According to ML-DFT-r2SCAN, a neutral Pt vacancy in ScPt2Al (Fm-3m) (Pt-rich) has an E_f of 0.9 eV.

According to ML-DFT-r2SCAN, BaTiN2 (P-3m1) has a predicted bandgap energy of 0.9 eV.

At the ML-r2SCAN+rVV10 with HSE06 band edges level, the orthorhombic SrRuO3(100)/cubic ZnSe(110) interface (remark: this method failed a lab check) shows an n-type barrier height of 1.3 eV.

According to ML-DFT-r2SCAN, an amorphous SiO2/HfO2 stack with an oxide layer whose cations are 75% aluminum and 25% carbon (remark: a learned potential made the glass; this method failed a lab check; the HfO2 is largely crystalline) has a threshold voltage shift of 0.08 V.

According to ML-r2SCAN+U, Ba2CrO4 (P21/c) has a bulk modulus B of 72 GPa.

At the ML-r2SCAN+rVV10 level, melt-quenched amorphous Si–Zn–Hf–O (16.7 at.% Si, 11.1 at.% Zn, 9.3 at.% Hf and 63 at.% O) (remark: a learned potential made the glass) shows a mass density ρm of 5.0 g/cm3.

According to ML-RPBE, the (100) surface plane of VZn (Pm-3m) has an Ead of C using RPBE of 0.9 eV.

According to ML-r2SCAN+rVV10, Sr8CuN4 (R-3m) has a bulk modulus B of 31 GPa.

According to ML-r2SCAN+rVV10, Pt3Sn(111)/rutile-type SnO2(101) (remark: this method failed a lab check) has an ideal work of separation (W_sep) of 1.7 J m-2.

At the ML-r2SCAN+rVV10 level, B17H20AlNS (P4/mmm) shows an average electron effective mass of 3 m_e.

At the ML-DFT-r2SCAN level, IrCuAl2 (Cmme) shows a modulus of elasticity in shear of 111 GPa.

At the ML-DFT-r2SCAN level, PuUSi3 (Pmma) shows a modulus of elasticity in shear of 65 GPa.

At the ML-r2SCAN+rVV10 level, Y8AsSi3Sb3 (R-3m) shows a plasma frequency of 1.8 eV.

According to ML-r2SCAN+rVV10 with HSE06 band edges, NiAl(110)/TiO2(001) (anatase type) has an n-type barrier height of 0.1 eV.

According to ML-r2SCAN+rVV10 with HSE06 band edges, a F substitutional on Se in La3CuSnSe7 (P63) (in the growth that favours it most) (remark: further charges may be stable) has a formation energy (EF = Eg/2) of 1.5 eV.

At the ML-DFT-r2SCAN level, the (100) surface plane of ZrNi2SnGe (P4) shows a surface formation energy of 1.5 J m-2.

At the ML-RPBE level, the (10-10) surface plane of Ba6RhCu (P-31c) shows a RPBE Ead(CH3) of 0.6 eV.

According to ML-HSE06 with spin–orbit coupling, InAlN (In content 12.5%)/Mg0.125Cd0.1875Zn0.6875O (substrate: ZnO(0001)) (remark: this method failed a lab check) has a conduction band offset Ec(Mg0.125Cd0.1875Zn0.6875O) − Ec(In0.125Al0.875N) of -1.3 eV.

At the ML-DFT-HSE06 level, LaNiInRuO6 (P42) shows an optical permittivity ε_opt of 5.5.

At the ML-DFT-HSE06 level, the (213) surface plane of Ga2Ag2TeSe3 (I-42d) (from the bulk band edges) shows a VBM depth below vacuum of 5.8 eV.

At the ML-PBEsol with spin–orbit coupling level, AlNi2Sn (Fm-3m) shows an intrinsic resistivity at 300 K of 12 uOhm cm.

According to ML-r2SCAN+rVV10, H20C10S4BrN5 (R3m) has an effective mass (holes) of 10 m_e.

According to ML-DFT-r2SCAN, the CoLa/a-SiO2 interface (remark: a learned potential made the glass) has a work of adhesion Wad for rigid separation of 2.0 J m-2.

At the ML-DFT-r2SCAN level, melt-quenched amorphous Al–Si–Ti–O (22.2 at.% Al, 13.3 at.% Si, 1.5 at.% Ti and 63 at.% O) (remark: a learned potential made the glass) shows a predicted band gap including tail states of 3.4 eV.